Estimates for ideal, clean interfaces

* Re(0001) on Mo-ended MoB2(0001) (rhombohedral MoB2 structure): ML-predicted r2SCAN+rVV10 (remark: this method has passed no lab check, and failed one on pairs that react) work of separation (WoS) 5.2 J m-2
* CuZn (110)/V-terminated V2AlC (0001) stack: ML-predicted r2SCAN+rVV10 (remark: this method has passed no lab check, and failed one on pairs that react) work of separation (WoS) 4.1 J m-2
* P6/mmm NbAu2(10-10) on Im-3m Ta(111): ML-predicted r2SCAN+rVV10 work of interfacial separation 5.2 J m-2
* ZrSi (001) on top of ZnO (11-20): ML-predicted r2SCAN+rVV10 (remark: this method failed a lab check: work of separation) work of interfacial separation 2.1 J m-2
* CaS (100) on top of Ag2O3 (010): ML-predicted r2SCAN+rVV10 work of interfacial separation 1.9 J m-2
* Er (0001) on top of NbIr (101): ML-predicted r2SCAN+rVV10 work of interfacial separation 3.7 J m-2
* Pm-3n Nb3Au(110) on P63/mmc Lu(0001): ML-predicted r2SCAN+rVV10 work of interfacial separation 3.7 J m-2
* Tl(0001) on TiSi-ended Ti5Si3(10−11) (Mn5Si3 structure): ML-predicted r2SCAN+rVV10 (remark: this method has passed no lab check, and failed one on pairs that react) work of separation (WoS) 1.6 J m-2
* Fm-3m Ag(110) on Pnma Ir2Si(100): ML-predicted r2SCAN+rVV10 work of interfacial separation 2.8 J m-2
* TiAl3 (112) on top of Nb (110): ML-predicted r2SCAN+rVV10 work of interfacial separation 3.8 J m-2
* I41md TaP(103) on Fm-3m Pt(100): ML-predicted r2SCAN+rVV10 work of interfacial separation 4.2 J m-2
* P6322 Ni3N(11-21) on P63/mmc Co(0001): ML-predicted r2SCAN+rVV10 work of interfacial separation 4 J m-2
* AcH2 (110) on top of AlGaAs2 (112) [zincblende (110)]: ML-predicted r2SCAN+rVV10 (remark: this method failed a lab check: work of separation) work of interfacial separation 1.4 J m-2
* Cu (111) on top of Gd2BiO2 (001): ML-predicted r2SCAN+rVV10 work of interfacial separation 2.5 J m-2
* K2PdCl4 (001) on top of Ca4As2O (001): ML-predicted r2SCAN+rVV10 work of interfacial separation 0.7 J m-2
* F-43m SiGe(110) on F-43m BAs(110): ML-predicted r2SCAN+rVV10 work of interfacial separation 2 J m-2
* Zr (0001)/Sr-terminated SrHfO3 (101) stack: ML-predicted r2SCAN+rVV10 (remark: this method failed a lab check: a work of adhesion's change between two substrates) work of separation (WoS) 1.6 J m-2
* Ni (111)/RuB2 (110) stack: ML-predicted r2SCAN+rVV10 (remark: this method has passed no lab check, and failed one on pairs that react) work of separation (WoS) 4.3 J m-2
* ZrSiS (001) on top of Zr3GeO8 (001): ML-predicted r2SCAN+rVV10 (remark: this method failed a lab check: work of separation) work of interfacial separation 1.7 J m-2
* Bi(0001) on PdSi(111) (MnP structure): ML-predicted r2SCAN+rVV10 (remark: this method has passed no lab check, and failed one on pairs that react) work of separation (WoS) 1 J m-2
* V6C5 (0001) on top of SmRh (110): ML-predicted r2SCAN+rVV10 work of interfacial separation 3.8 J m-2
* LuPd (110) on top of Zn2PN3 (100): ML-predicted r2SCAN+rVV10 (remark: this method failed a lab check: work of separation) work of interfacial separation 1.9 J m-2
* Co2MnSi (110) on top of SrCl2 (110): ML-predicted r2SCAN+rVV10 (remark: this method failed a lab check: work of separation) work of interfacial separation 0.6 J m-2
* I4/m Ti5Te4(100) on Fm-3m YB12(110): ML-predicted r2SCAN+rVV10 work of interfacial separation 1.3 J m-2
* P6/mmm YSi2(10-10) on I-4 ZnAl2Te4(100): ML-predicted r2SCAN+rVV10 (remark: this method failed a lab check: work of separation) work of interfacial separation 0.2 J m-2
* Ta2B (001) on top of SrBi2O4 (100): ML-predicted r2SCAN+rVV10 (remark: this method failed a lab check: work of separation) work of interfacial separation 1.2 J m-2
* NdPt2 (110) on top of MgAg (110): ML-predicted r2SCAN+rVV10 work of interfacial separation 2.4 J m-2
* tetragonal MoO2 (100) on top of LaRhO3 (110): ML-predicted r2SCAN+rVV10 (remark: this method failed a lab check: work of separation) work of interfacial separation 1.3 J m-2
* Na (110) on top of Mn5Ge3 (10-10): ML-predicted r2SCAN+rVV10 work of interfacial separation 1.2 J m-2
* YRh2 (100) on top of AlGaN2 (010) [wurtzite (10-10)]: ML-predicted r2SCAN+rVV10 (remark: this method failed a lab check: work of separation) work of interfacial separation 2.8 J m-2
* Ti6O (0001) on top of ScAlN2 (100) [wurtzite (11-20)]: ML-predicted r2SCAN+rVV10 (remark: this method failed a lab check: work of separation) work of interfacial separation 3.9 J m-2
* CuAl (10-1) on top of AlTi4N3 (0001): ML-predicted r2SCAN+rVV10 work of interfacial separation 3.9 J m-2